Estimates from a network trained on simulations for possibly hypothetical materials

At the ML-r2SCAN with hybrid band edges level, the a-Lu₀.₉Al₀.₁O₁.₅–1L MoS₂ interface (remark: a learned potential made the glass; this method failed a lab check) shows an electron injection barrier of 3.21 eV. At the ML-r2SCAN with hybrid band edges level, amorphous Tb0.7Hf0.3O1N0.43 on InP (remark: a learned potential made the glass; this method failed a lab check; 4f levels left out) shows an electron injection barrier of 1.96 eV. At the ML-r2SCAN with hybrid band edges level, the a-Al₀.₅P₀.₅O₁.₂₂N₀.₅₂–1L WS₂ interface (remark: a learned potential made the glass; this method failed a lab check) shows an electron injection barrier of 2.17 eV. At the ML-r2SCAN with hybrid band edges level, the a-Dy₂Hf₂O₇–GaN interface (remark: a learned potential made the glass; this method failed a lab check; 4f levels left out) shows an electron injection barrier of 1.67 eV. At the ML-r2SCAN with hybrid band edges level, the a-Hf₀.₉Sr₀.₁O₁.₉–GaN interface (remark: a learned potential made the glass; this method failed a lab check) shows an electron injection barrier of 1.97 eV. At the ML-r2SCAN with hybrid band edges level, the a-Dy₀.₈Hf₀.₂O₁.₆–Ge interface (remark: a learned potential made the glass; this method failed a lab check; 4f levels left out) shows an electron injection barrier of 2.57 eV. According to ML-r2SCAN with hybrid band edges, the a-B₀.₈Ti₀.₂O₁.₃₇N₀.₁₅–InP interface (remark: a learned potential made the glass; this method failed a lab check) has an electron injection barrier of 2.70 eV. According to ML-r2SCAN with hybrid band edges, the a-Al₀.₆In₀.₄O₁.₅–GaN interface (remark: a learned potential made the glass; this method failed a lab check) has an electron injection barrier of -0.03 eV. According to ML-r2SCAN with hybrid band edges, amorphous Al0.9Mg0.1O0.88N0.38 on Si (remark: a learned potential made the glass; this method failed a lab check) has an electron injection barrier of 1.19 eV. According to ML-r2SCAN with hybrid band edges, the a-Sn₀.₆Al₀.₄O₁.₈–GaN interface (remark: a learned potential made the glass; this method failed a lab check) has an electron injection barrier of -0.41 eV. At the ML-r2SCAN with hybrid band edges level, amorphous La0.9Ba0.1O1.45 on Si (remark: a learned potential made the glass; this method failed a lab check) shows an electron injection barrier of 1.63 eV. At the ML-r2SCAN with hybrid band edges level, amorphous Sm0.8Al0.2O1.29N0.14 on 3C-SiC (remark: a learned potential made the glass; this method failed a lab check; 4f levels left out) shows an electron injection barrier of 2.34 eV. According to ML-r2SCAN with hybrid band edges, the a-Y₀.₇Mg₀.₃O₁.₃₅–1L WS₂ interface (remark: a learned potential made the glass; this method failed a lab check) has an electron injection barrier of 3.08 eV. According to ML-r2SCAN with hybrid band edges, amorphous Be0.6P0.4O1.6 on Si (remark: a learned potential made the glass; this method failed a lab check) has an electron injection barrier of 3.35 eV. According to ML-r2SCAN with hybrid band edges, the a-B₀.₇Ti₀.₃O₁.₆₅–GaN interface (remark: a learned potential made the glass; this method failed a lab check) has an electron injection barrier of 1.90 eV. At the ML-r2SCAN with hybrid band edges level, the a-La₀.₈Al₀.₂O₁.₅–Si interface (remark: a learned potential made the glass; this method failed a lab check) shows an electron injection barrier of 1.98 eV. According to ML-r2SCAN with hybrid band edges, the a-B₂Ca₂O₅–1L WSe₂ interface (remark: a learned potential made the glass; this method failed a lab check) has an electron injection barrier of 2.82 eV. According to ML-r2SCAN with hybrid band edges, amorphous Hf0.5Zr0.5O1.45N0.36 on GaN (remark: a learned potential made the glass; this method failed a lab check) has an electron injection barrier of 1.01 eV. At the ML-r2SCAN with hybrid band edges level, the a-Nb₀.₆Hf₀.₄O₂.₃–GaN interface (remark: a learned potential made the glass; this method failed a lab check) shows an electron injection barrier of 0.98 eV. According to ML-r2SCAN with hybrid band edges, the a-Al₀.₆Sc₀.₄O₁.₅–Si interface (remark: a learned potential made the glass; this method failed a lab check) has an electron injection barrier of 1.69 eV. At the ML-r2SCAN with hybrid band edges level, the a-AlLuO₃–1L WS₂ interface (remark: a learned potential made the glass; this method failed a lab check) shows an electron injection barrier of 2.50 eV. According to ML-r2SCAN with hybrid band edges, amorphous Pr0.6Y0.4O1.5 on GaN (remark: a learned potential made the glass; this method failed a lab check; 4f levels left out) has an electron injection barrier of 1.44 eV. At the ML-r2SCAN with hybrid band edges level, amorphous CaTiO3 on Ge (remark: a learned potential made the glass; this method failed a lab check) shows an electron injection barrier of 2.13 eV. At the ML-r2SCAN with hybrid band edges level, amorphous Si0.8Ba0.2O1.8 on InGaP2 (remark: a learned potential made the glass; this method failed a lab check) shows an electron injection barrier of 3.00 eV.